Approximate values from a learned model for materials that may not exist (not simulated directly):

ML-r2SCAN+rVV10 shifted to the HSE06 gap run on monoclinic SbI5 (space group C2/m) finished: ideal solar cell efficiency η (thickness L = 0.5 μm, direct absorption) = 24.7 %
ML-r2SCAN+rVV10 shifted to the HSE06 gap run on triclinic C11H8BrN3O (space group P-1) finished: ideal solar cell efficiency η (thickness L = 0.5 μm, direct absorption) = 1.2 %
ML-r2SCAN+rVV10 shifted to the HSE06 gap run on monoclinic Rb2HfBr4F2 (space group C2/m) finished: ideal solar cell efficiency η (thickness L = 0.5 μm, direct absorption) = 0.0 %
ML-r2SCAN shifted to the HSE06 gap run on tetragonal Ni2Pb2Cu2TaO8Br (space group P4/mmm) finished: ideal solar cell efficiency η (thickness L = 0.5 μm, direct absorption) = 9.9 %
ML-r2SCAN shifted to the HSE06 gap with spin–orbit coupling run on cubic rubidium calcium uranium oxide Rb4CaU3O12 (space group Im-3m) finished: ideal solar cell efficiency η (thickness L = 0.5 μm, direct absorption) = 0.5 %
ML-r2SCAN+rVV10 shifted to the HSE06 gap run on orthorhombic K8As2O (space group Immm) finished: ideal solar cell efficiency η (thickness L = 0.5 μm, direct absorption) = 28.0 %
ML-r2SCAN+rVV10 shifted to the HSE06 gap run on monoclinic K2NbBr2I4 (space group C2/m) finished: ideal solar cell efficiency η (thickness L = 0.5 μm, direct absorption) = 17.0 %
ML-r2SCAN shifted to the HSE06 gap run on orthorhombic gallium fluoride GaF3 (space group Cmcm) finished: ideal solar cell efficiency η (thickness L = 0.5 μm, direct absorption) = 0.0 %
ML-r2SCAN+rVV10 shifted to the HSE06 gap run on C7H8AuN4S2 (space group P-1) finished: ideal solar cell efficiency η (thickness L = 0.5 μm, direct absorption) = 1.6 %
ML-r2SCAN+rVV10 shifted to the HSE06 gap run on triclinic TaPo2Br6 (space group P-1) finished: ideal solar cell efficiency η (thickness L = 0.5 μm, direct absorption) = 28.4 %
ML-r2SCAN+rVV10 shifted to the HSE06 gap run on MgInGaSe4 (space group I-4) finished: ideal solar cell efficiency η (thickness L = 0.5 μm, direct absorption) = 11.1 %
ML-r2SCAN+U shifted to the HSE06 gap run on triclinic Zn6O5F7 (space group P1) finished: ideal solar cell efficiency η (thickness L = 0.5 μm, direct absorption) = 4.6 %
ML-r2SCAN+rVV10 shifted to the HSE06 gap run on triclinic Ba4CaMg3Te4S4 (space group P-1) finished: ideal solar cell efficiency η (thickness L = 0.5 μm, direct absorption) = 2.7 %
ML-r2SCAN shifted to the HSE06 gap run on orthorhombic Mn4O(PO4)2 (space group Pnma) finished: ideal solar cell efficiency η (thickness L = 0.5 μm, direct absorption) = 0.0 %
ML-r2SCAN+rVV10 shifted to the HSE06 gap run on orthorhombic Rb8Sr3TeAs14 (space group Immm) finished: ideal solar cell efficiency η (thickness L = 0.5 μm, direct absorption) = 25.3 %
ML-r2SCAN+rVV10 shifted to the HSE06 gap run on Ga2TeSe2 (space group Pnma) finished: ideal solar cell efficiency η (thickness L = 0.5 μm, direct absorption) = 14.4 %